Estimates for ideal, clean interfaces

{"formula": "ZrTe(10-10) [P-6m2] deposited on MoN(10-10) [P63mc]", "xc": "ML-estimated r2SCAN+rVV10", "work of separation per unit area [J/m²]": 0.77}
{"formula": "Ti(10-10) [P63/mmc] deposited on TiB(210) [Pnma]", "xc": "ML-estimated r2SCAN+rVV10", "work of separation per unit area [J/m²]": 4.42}
{"formula": "BaAg2(112) [Imma] deposited on FeAl3Si2(110) [Pbcn]", "xc": "ML-estimated r2SCAN+rVV10", "work of separation per unit area [J/m²]": 1.73}
{"formula": "Y2Ge2O7(001) [P43212] deposited on SrHBr(001) [P4/nmm]", "xc": "ML-estimated r2SCAN+rVV10", "work of separation per unit area [J/m²]": 0.45}
{"formula": "Mo5Si3(101) [I4/mcm] deposited on IrF3(01-12) [R-3c]", "xc": "ML-estimated r2SCAN+rVV10", "remark": "this method failed a lab check: work of separation", "work of separation per unit area [J/m²]": 2.93}
{"formula": "Zr5Te4(100) [I4/m] deposited on Hf3Ge2(100) [P4/mbm]", "xc": "ML-estimated r2SCAN+rVV10", "work of separation per unit area [J/m²]": 1.36}
{"formula": "PbSe(100) [Fm-3m] deposited on GeTe(100) [Fm-3m]", "xc": "ML-estimated r2SCAN+rVV10", "work of separation per unit area [J/m²]": 0.6}
{"formula": "Ac(111) [Fm-3m] deposited on NbAs(103) [I41md]", "xc": "ML-estimated r2SCAN+rVV10", "work of separation per unit area [J/m²]": 2.39}